Surrogate-model predictions

## rhombohedral Bi(01-12) on top of L12 ScRh₃(111)
surrogate r2SCAN+rVV10 results
interface separation energy: 2.49 J m⁻²

## cubic HoTe(100) on top of hexagonal Cd(0001)
surrogate r2SCAN+rVV10 results
interface separation energy: 0.92 J m⁻²

## tetragonal Co₂B(101) on top of hexagonal Ru₇B₃(11-20)
surrogate r2SCAN+rVV10 results
interface separation energy: 4.81 J m⁻²

## trigonal SnSe₂(0001) on top of rhombohedral YOF(0001)
surrogate r2SCAN+rVV10 results
interface separation energy: 0.39 J m⁻²

## orthorhombic perovskite-structured CaTiO₃(001)/Bi(0001) interface
surrogate r2SCAN+rVV10 results
remark: this method failed a lab check: a work of adhesion's change between two substrates
work of interfacial separation per unit area: 0.35 J m⁻²

## cubic CoGa(110) on top of hexagonal TiB₂(10-12)
surrogate r2SCAN+rVV10 results
interface separation energy: 3.43 J m⁻²

## trigonal Ta₂C(01-11) on top of rhombohedral PdCoO₂(0001)
surrogate r2SCAN+rVV10 results
interface separation energy: 5.05 J m⁻²

## Fd-3m YNi2(110) on Pm-3m RbCaF3(110)
surrogate r2SCAN+rVV10 results
remark: this method failed a lab check: work of separation
interface separation energy: 1.03 J m⁻²

## rhombohedral PdCoO₂(0001) on top of cubic V₃Sb(111)
surrogate r2SCAN+rVV10 results
interface separation energy: 5.08 J m⁻²

## trigonal PtSe₂(0001) on top of rhombohedral TlSbTe₂(0001)
surrogate r2SCAN+rVV10 results
remark: this method failed a lab check: work of separation
interface separation energy: 0.27 J m⁻²

## cubic Cu₃NbSe₄(110) on top of cubic NaBr(110)
surrogate r2SCAN+rVV10 results
interface separation energy: 0.54 J m⁻²

## hexagonal Ti₃Se₄(10-10) on top of hexagonal Mg(10-10)
surrogate r2SCAN+rVV10 results
interface separation energy: 1 J m⁻²

## hexagonal Tc(10-11) on top of orthorhombic CdP₂(100)
surrogate r2SCAN+rVV10 results
remark: this method failed a lab check: work of separation
interface separation energy: 2.97 J m⁻²

## Pmmn Cu3Ge(001) on P-62m TaN(10-10)
surrogate r2SCAN+rVV10 results
interface separation energy: 2.97 J m⁻²

## zircon-structured HfSiO₄(100)/Li(110) interface
surrogate r2SCAN+rVV10 results
remark: this method failed a lab check: a work of adhesion's change between two substrates
work of interfacial separation per unit area: 1.15 J m⁻²

## 3C-Ag(100) on top of orthorhombic Ru₂Si(001)
surrogate r2SCAN+rVV10 results
interface separation energy: 2.41 J m⁻²